Note: every value here is a machine-learned estimate of the named method's result; none was calculated or measured. Some random noise has been added.

For an extra Ag atom between lattice sites added to a vacancy decorated with two Si on adjacent substitutional sites in Ge, the incremental binding energy (separate cluster and interstitial minus the combined complex, all neutral) expected from ML-predicted DFT-HSE06 is 4.3 eV.
The ML-predicted DFT-HSE06 data give the complex binding energy for neutral defects (positive = bound) for C on O's site next to interstitial F in rutile GeO2 (P42/mnm) as about 3.2 eV.
For one Mo atom in an interstitial position held at a vacancy whose nearest neighbours include three Sb in diamond-cubic Ge (remark: all defects neutral), ML-predicted DFT-HSE06 gives the incremental interstitial binding energy as 1.92 eV.
The entry for the Ag(001)/baddeleyite-type ZrO2(-111) boundary decorated with C at 1/2 monolayer coverage (remark: this method failed a lab check: a work of adhesion's change between two substrates) records the ML-predicted r²SCAN+rVV10 work of separation (relaxed separated slabs minus the joined interface, per unit area, with the impurity on its preferred side) as 1.1 J/m2.
Checked the ML-predicted DFT-HSE06 binding energy (positive if they attract) (between neutral defects) for a complex of cobalt at a substitutional site and oxygen at a substitutional site in Si-I and got 2.02 eV.
The value we adopt for the ML-predicted DFT-HSE06 binding energy Eb (neutral defects, isolated defects minus complex) of the Be–Ti complex (Be_Si–Ti_i) in Si is about 2.3 eV.
We consider the hydrogen–selenium complex (H(S)–Se(S)) in zinc-blende SZn, for which the ML-predicted DFT-HSE06 binding energy Eb for neutral pair from neutral constituents (energy cost of separating the pair) is 0.66 eV.
ML-predicted DFT-r2SCAN work of separation (relaxed, with the impurity staying on whichever surface gives the lower energy) for TiN(001) on quartz-type SiO2(0001) with 9.7 Cl atoms per square nanometre trapped beneath the film (remark: not checked against measurements): 0.1 J/m2.
For a system consisting of the Ta(i)–Li(Ge) complex in α-Ge, the ML-predicted DFT-HSE06 E_bind (neutral pair from neutral constituents, positive means attraction) is 2.24 eV.
For the pair binding energy (neutral pair from neutral constituents, energy released on pairing) of the Tiᵢ–Ru_Ge center in germanium (Ge), ML-predicted DFT-HSE06 yields 2.17 eV.
Entry for a Br-for-O substitution next to vanadium at an interstitial site in θ-alumina: ML-predicted DFT-HSE06 binding energy (neutral pair from neutral constituents, positive = bound) = -1.5 eV.
The short answer is that the ML-predicted DFT-HSE06 pair binding energy (positive = bound) for neutral pair from neutral constituents for the silicon–tantalum complex (Si_P–Ta_Ga) in zincblende GaP (F-43m) is 1.64 eV.
The ML-predicted DFT-r2SCAN relaxed separation work (lower of the values for leaving the impurity on the film or on the substrate) for Sn(100) bonded to LaOBr(001) with B at an areal density of 12.6 nm^-2 in between (remark: not checked against measurements) is 0.22 J/m2.
The relaxed separation energy per unit area that ML-predicted r²SCAN+rVV10 assigns to Al3Sc(111)/WSi-terminated W5Si3(110) with N at an areal density of 6.7 nm^-2 between film and substrate (remark: this method has passed no lab check, and failed one on pairs that react) is 2.25 J/m2.
